Values estimated by a neural network for materials that may not exist (not simulated directly):

With ML-r2SCAN, against HSE06's band edges, we obtain for an interstitial H atom in ordered Ge₀.₁₂₅Si₀.₈₇₅O₂ (P3₁21) a distance of the deepest charge transition level from the closer band edge of 2.65 eV.
Calculations on Rh incorporated on the Ag sublattice in AgInTeSe (I2₁2₁2₁) with ML-r2SCAN, against HSE06's band edges yield a distance of the deepest charge transition level from the closer band edge of 0.284 eV.
With ML-r2SCAN, against HSE06's band edges, we obtain for an interstitial Zn atom in ordered In₀.₇₅Al₀.₂₅P (P4̄3m) a distance of the deepest charge transition level from the closer band edge of 0.51 eV.
With ML-r2SCAN+rVV10, against HSE06's band edges, we obtain for In incorporated on the Te sublattice in Ho₂MgTe₄ (Fd3̄m) (remark: 4f levels left out) a distance of the deepest charge transition level from the closer band edge of 0.485 eV.
With ML-r2SCAN, against HSE06's band edges, we obtain for an interstitial Mn atom in SrSn₃O₄ (P6̄2c) a distance of the deepest charge transition level from the closer band edge of 1.08 eV.
Calculations on Ba incorporated on the K sublattice in CsK₂As (Fm3̄m) with ML-r2SCAN, against HSE06's band edges yield a distance of the deepest charge transition level from the closer band edge of 0.278 eV.
Calculations on Nb incorporated on the Ta sublattice in orthorhombic BiTaO₄ with ML-r2SCAN, against HSE06's band edges yield a distance of the deepest charge transition level from the closer band edge of 0.75 eV.
Calculations on Be on B's site in CsKNaBP2 (P4/nmm) with ML-r2SCAN, against HSE06's band edges yield a distance of the deepest charge transition level from the closer band edge of 0.74 eV.
Calculations on K incorporated on the Ba sublattice in Ba₄In₂Te₂Se₅ (P4/mbm) with ML-r2SCAN+rVV10, against HSE06's band edges yield a distance of the deepest charge transition level from the closer band edge of 0.436 eV.
With ML-r2SCAN, against HSE06's band edges, we obtain for P incorporated on the S sublattice in NaDyS₂ (R3̄m) (remark: 4f levels left out) a distance of the deepest charge transition level from the closer band edge of 1.29 eV.
Calculations on an interstitial C atom in Al₂O₃ (C2/m) with ML-r2SCAN, against HSE06's band edges yield a distance of the deepest charge transition level from the closer band edge of 2.77 eV.
Calculations on an interstitial F atom in BeSiN₂ (I4̄2d) with ML-r2SCAN, against HSE06's band edges yield a distance of the deepest charge transition level from the closer band edge of 2.12 eV.
Calculations on a vacancy on the K sublattice in K₃OCl (Pm3̄m) with ML-r2SCAN+rVV10, against HSE06's band edges yield a distance of the deepest charge transition level from the closer band edge of 0.81 eV.
Calculations on an interstitial H atom in CaO (Fm3̄m) with ML-r2SCAN, against HSE06's band edges yield a distance of the deepest charge transition level from the closer band edge of 1.61 eV.
With ML-r2SCAN, against HSE06's band edges, we obtain for Hf on V's site in ScVO4 (I41/amd) a distance of the deepest charge transition level from the closer band edge of 1.38 eV.
Calculations on an interstitial H atom in Ca₃BiI₃ (I4₁32) with ML-r2SCAN+rVV10, against HSE06's band edges yield a distance of the deepest charge transition level from the closer band edge of 0.93 eV.